crystal & symmetry & system & theory & remark & result \\
\hline
monoclinic Zr$_2$TaC$_2$ & C2/c & - & ML-r²SCAN & - & bulk modulus 193 GPa \\
hexagonal LiTcO$_2$ & P6$_3$/mmc & - & ML-r²SCAN & - & electronic permittivity 9 \\
In$_{0.6875}$Al$_{0.3125}$As$_{0.1875}$P$_{0.8125}$/InSb$_{0.75}$N$_{0.25}$ interface on GaAs(001) & - & - & ML-HSE06 + SOC & this method failed a lab check & electron barrier from the first layer into the second -0.7 eV \\
monoclinic Be$_2$ZnMnGa$_2$O$_8$(11$\bar{1}$) surface & P2$_1$/c & - & ML-r2SCAN+U & - & surface energy 1.4 J/m² \\
tetragonal ThHf$_2$S(102) surface & P4/nmm & - & ML-r2SCAN+rVV10 & - & work function 3.5 eV \\
Ti2Nb & P-3m1 & - & ML-HSE06 & - & predicted band gap 0.0 eV \\
triclinic SrGeB$_2$S$_6$ & P1 & - & ML-HSE06 & - & electronic permittivity 5.5 \\
VRh$_3$(100)/La$_2$TiO$_5$(100) interface & - & - & ML-r2SCAN+rVV10 with HSE06 band edges & this method failed a lab check & electron barrier 1.2 eV \\
orthorhombic Co$_5$Ni$_3$B$_4$(133) surface & Amm2 & - & ML-r²SCAN & - & surface energy 2.6 J/m² \\
hexagonal Ca$_8$Y$_{16}$In$_9$Ni$_3$ & P6$_3$mc & - & ML-r²SCAN & - & bulk modulus 47 GPa \\
BaW2O4 & Pbcm & O vacancy & ML-r2SCAN with HSE06 band edges & further charges may be stable & transition level above valence band (0/-1) 1.4 eV \\
amorphous 50Ta$_2$O$_5$-31.8La$_2$O$_3$-18.2SiO$_2$ (mol%) & - & - & ML-r²SCAN & a learned potential made the glass & static dielectric constant 18 \\
triclinic Sc$_3$GaO$_6$ & P1 & - & ML-r²SCAN & without LO-TO splitting & highest zone-center phonon 677 cm⁻¹ \\
I4/mmm ZrAl3(001) on P21/m HfTe3(001), fit 2 & - & - & ML-r2SCAN+rVV10 & this method failed a lab check & work of separation 1.2 J/m² \\
Zr6TiIn & P4/mmm & (001) surface & ML-r2SCAN+rVV10 & - & work function 3.8 eV \\
monoclinic Pb$_2$MnS$_4$ & P2$_1$ & - & ML-r2SCAN+rVV10 & - & formation energy -0.7 eV per atom \\
amorphous Ge10Ga20As8S34Te28 & - & - & ML-r2SCAN+D3 & a learned potential made the glass & formation energy -0.3 eV/atom \\
RuO$_2$(110)/ScPdSb(100), coincidence cell 3 & - & - & ML-r2SCAN+rVV10 & this method failed a lab check & work of separation 2.1 J/m² \\
orthorhombic V$_3$PN & Cmcm & - & ML-r²SCAN & - & plasma frequency 3.4 eV \\
monolayer PdSe2 on PtTe & - & - & ML-r2SCAN+rVV10 & - & unrelaxed work of separation 0.3 J/m² \\
monoclinic Ra$_2$As$_2$O$_7$ & Cm & - & ML-r²SCAN & - & hole mass 6 m_e \\
monoclinic Rb$_2$WO$_4$ & C2 & - & ML-DD-RSH-CAM with spin-orbit coupling & - & predicted band gap 8.8 eV \\
Pd(111) on TiSi$_2$(111) (C54 type) & - & - & ML-r2SCAN+rVV10 & this method failed a lab check & work of separation 4.1 J/m² \\
orthorhombic H$_{24}$PtPb$_3$C$_{16}$S$_{24}$ & Ibam & - & ML-r2SCAN+rVV10 & - & formation energy -0.1 eV per atom \\